Estimates from a network trained on simulations for real and hypothetical materials (not first-principles results)

Compound  Symmetry  Functional  Result
Sc2W4Y5LaO24  P2, no. 3  ML-r2SCAN  electronic contribution to the dielectric constant from r2SCAN 4.66
Os2Lu5O12  C2/m, no. 12  ML-r2SCAN and PBEsol+U  electronic contribution to the dielectric constant 7.02
InTlSe2  I4/mcm, no. 140  ML-r2SCAN  electronic contribution to the dielectric constant 8.6
MnCa2F6  P42/mnm, no. 136  ML-HSE06  electronic contribution to the dielectric constant 2.02
ZnHfWO6  P-421m  ML-r2SCAN  electronic contribution to the dielectric constant 5.00
Pd(OH)F  Pnma  ML-HSE06  electronic contribution to the dielectric constant 4.58
TaIn3Ca3Si2O14  P321, no. 150  ML-HSE06  electronic contribution to the dielectric constant 3.30
Sm3CaO4Se2Cl  Amm2, no. 38  ML-r2SCAN  electronic contribution to the dielectric constant from r2SCAN 5.50